compound & method & remark & separation work [J/m2] \\
\hline
bilayer AgAlP2O6 & ML-r2SCAN+rVV10 & this method failed a lab check & 0.341 \\
KZr$_{2}$O$_{4}$(OH) in bilayer form & ML-r2SCAN+rVV10 & this method failed a lab check & 0.453 \\
Hf$_{3}$Te$_{2}$ in bilayer form & ML-r2SCAN+rVV10 & this method failed a lab check & 0.459 \\
CrHCl in bilayer form & ML-r2SCAN+rVV10 & this method failed a lab check & 0.255 \\